Surrogate-model predictions

Calculations on the nearest-neighbour pair of Ni at an interstitial site and the O interstitial in monoclinic HfO2 (P21/c) with surrogate HSE06 yield a binding energy, neutral complex from neutral partners of 2.23 eV.
With ML-predicted HSE06, we obtain for the nearest-neighbour pair of Mg substituting for Si and one I atom in place of a host C atom in 4H-SiC (remark: shallow levels aren't counted) a ε(+2/+1) referenced to the valence band edge of 0.21 eV.
Calculations on Be_Zr–V_Zr pair in the -6 charge state in ZrO2 (P21/c) (monoclinic) with ML-predicted r2SCAN yield an activation energy for migration of 1.81 eV.